Estimates, from a fitted model

# ML-estimated electrical resistivity [μΩ cm]; ML-estimated bulk modulus K [GPa]
YbFe2Sb2 (I4/mmm) = 183 57
Fe2HoB2C = 93 181
AlSi2Ru6 = 114 250
EuSn5 = 52 46.6
ZrGeSnC = 39.3 114
ZnBe1.72Se0.28 = 29.6 99
hexagonal intermetallic La2NiGa3 (P63/mmc) = 121 70
intermetallic Ce0.84Er0.16Rh2 = 68 154